Estimated by a model fitted to DFT

Fm-3m Co2FeGa(100) on P6422 TaSi2(10-10); ML-estimated r2SCAN+rVV10; interface separation energy 4.52 J/m2
SrMg(100) (Pm-3m)/aluminum tantalate (010) (Pbcn) stack; ML-estimated r2SCAN+rVV10 (remark: this method failed a lab check: work of separation); interface separation energy 1.25 J/m2
pentatitanium trisilicide (10-11) (P63/mcm)/KNdS2(0001) (R-3m) stack; ML-estimated r2SCAN+rVV10 (remark: this method failed a lab check: work of separation); interface separation energy 0.55 J/m2
ditungsten boride (001) (I4/mcm)/Co2FeSi(100) (Fm-3m) stack; ML-estimated r2SCAN+rVV10; interface separation energy 6.37 J/m2